- crystalline Mn3ZrN4 electrode on amorphous ZrO2, with 7 O/nm² at the interface: ML-DFT-r2SCAN (remark: a learned potential made the glass) ideal work of separation with unrelaxed surfaces 3.59 J m⁻²
- TaRu electrode on amorphous HfO2: ML-DFT-r2SCAN (remark: a learned potential made the glass) ideal work of separation with unrelaxed surfaces 3.02 J m⁻²
- crystalline Re electrode on amorphous HfSiO4, with 2 O/nm² at the interface: ML-DFT-r2SCAN (remark: a learned potential made the glass) ideal work of separation with unrelaxed surfaces 1.02 J m⁻²
- Cu3W electrode on amorphous SiO2: ML-DFT-r2SCAN (remark: a learned potential made the glass) ideal work of separation with unrelaxed surfaces 0.52 J m⁻²
- CaAs electrode on amorphous ZrO2: ML-DFT-r2SCAN (remark: a learned potential made the glass) ideal work of separation with unrelaxed surfaces 2.28 J m⁻²
- MoW electrode on amorphous HfO2: ML-DFT-r2SCAN (remark: a learned potential made the glass) ideal work of separation with unrelaxed surfaces 2.77 J m⁻²
- crystalline ScTiN2 electrode on amorphous HfSiO4, with 2 O/nm² at the interface: ML-DFT-r2SCAN (remark: a learned potential made the glass) ideal work of separation with unrelaxed surfaces 2.54 J m⁻²
- largely disordered ScV electrode on amorphous ZrO2: ML-DFT-r2SCAN (remark: a learned potential made the glass) ideal work of separation with unrelaxed surfaces 4.99 J m⁻²
- SrV electrode on amorphous ZrO2: ML-DFT-r2SCAN (remark: a learned potential made the glass) ideal work of separation with unrelaxed surfaces 3.09 J m⁻²
- Si3Os on amorphous SiO2: ML-DFT-r2SCAN (remark: a learned potential made the glass) ideal work of separation with unrelaxed surfaces 0.64 J m⁻²
- crystalline NbSb electrode on amorphous ZrO2: ML-DFT-r2SCAN (remark: a learned potential made the glass) ideal work of separation with unrelaxed surfaces 1.02 J m⁻²
- Re3Pb on amorphous HfO2 with 7 O/nm² between them: ML-DFT-r2SCAN (remark: a learned potential made the glass) ideal work of separation with unrelaxed surfaces 1.82 J m⁻²
- Cu3La electrode on amorphous SiO2: ML-DFT-r2SCAN (remark: a learned potential made the glass) ideal work of separation with unrelaxed surfaces 1.94 J m⁻²
- largely disordered PbRu electrode on amorphous ZrO2: ML-DFT-r2SCAN (remark: a learned potential made the glass) ideal work of separation with unrelaxed surfaces 0.46 J m⁻²
- crystalline Ti3HfN4 electrode on amorphous ZrO2, with 7 O/nm² at the interface: ML-DFT-r2SCAN (remark: a learned potential made the glass) ideal work of separation with unrelaxed surfaces 4.94 J m⁻²
- CuTi electrode on amorphous ZrO2, with 4.5 O/nm² at the interface: ML-DFT-r2SCAN (remark: a learned potential made the glass) ideal work of separation with unrelaxed surfaces 3.98 J m⁻²
- crystalline Ti3AuC4 electrode on amorphous Al2O3, with 2 O/nm² at the interface: ML-DFT-r2SCAN (remark: a learned potential made the glass) ideal work of separation with unrelaxed surfaces 2.82 J m⁻²
- Pb3Mo electrode on amorphous HfO2: ML-DFT-r2SCAN (remark: a learned potential made the glass) ideal work of separation with unrelaxed surfaces 0.31 J m⁻²
- CoIr on amorphous ZrO2 with 4.5 O/nm² between them: ML-DFT-r2SCAN (remark: a learned potential made the glass) ideal work of separation with unrelaxed surfaces 2.37 J m⁻²
- W3Be electrode on amorphous HfO2, with 7 O/nm² at the interface: ML-DFT-r2SCAN (remark: a learned potential made the glass) ideal work of separation with unrelaxed surfaces 2.88 J m⁻²
- Ba3Ta on amorphous SiO2: ML-DFT-r2SCAN (remark: a learned potential made the glass) ideal work of separation with unrelaxed surfaces 2.88 J m⁻²
- Ru3Zr on amorphous Al2O3 with 4.5 O/nm² between them: ML-DFT-r2SCAN (remark: a learned potential made the glass) ideal work of separation with unrelaxed surfaces 2.85 J m⁻²
- Pt3Re electrode on amorphous HfSiO4: ML-DFT-r2SCAN (remark: a learned potential made the glass) ideal work of separation with unrelaxed surfaces 0.84 J m⁻²
- Be3Bi electrode on amorphous HfO2: ML-DFT-r2SCAN (remark: a learned potential made the glass) ideal work of separation with unrelaxed surfaces 2.09 J m⁻²
- Mo3Tl electrode on amorphous Al2O3, with 7 O/nm² at the interface: ML-DFT-r2SCAN (remark: a learned potential made the glass) ideal work of separation with unrelaxed surfaces 1.84 J m⁻²
- crystalline TiZrC2 electrode on amorphous ZrO2, with 4.5 O/nm² at the interface: ML-DFT-r2SCAN (remark: a learned potential made the glass) ideal work of separation with unrelaxed surfaces 4.19 J m⁻²
- crystalline MoC on amorphous HfSiO4 with 7 O/nm² between them: ML-DFT-r2SCAN (remark: a learned potential made the glass) ideal work of separation with unrelaxed surfaces 1.42 J m⁻²
- LaPd electrode on amorphous Al2O3, with 2 O/nm² at the interface: ML-DFT-r2SCAN (remark: a learned potential made the glass) ideal work of separation with unrelaxed surfaces 2.83 J m⁻²
- Ir3La electrode on amorphous ZrO2: ML-DFT-r2SCAN (remark: a learned potential made the glass) ideal work of separation with unrelaxed surfaces 2.80 J m⁻²
- NiRu electrode on amorphous ZrO2, with 2 O/nm² at the interface: ML-DFT-r2SCAN (remark: a learned potential made the glass) ideal work of separation with unrelaxed surfaces 2.33 J m⁻²
- ZrRh electrode on amorphous HfO2: ML-DFT-r2SCAN (remark: a learned potential made the glass) ideal work of separation with unrelaxed surfaces 3.23 J m⁻²
- crystalline GaMo electrode on amorphous HfO2, with 2 O/nm² at the interface: ML-DFT-r2SCAN (remark: a learned potential made the glass) ideal work of separation with unrelaxed surfaces 2.09 J m⁻²